Values estimated by a neural network for real and hypothetical materials.

compound  symmetry  theory  shear modulus G [GPa]
Al25Fe15Ge2Lu2RhY3  P-42m, no. 111  ML-r²SCAN  78
Ga2PtRh3  I4_1md, no. 109  ML-GGA-PBEsol  81
N6Ra2Ti2Zr5  P4/nmm, no. 129  ML-r2SCAN+rVV10  59
ordered Mg1.5Zn5.5Sn  R3m, no. 160  ML-r²SCAN  21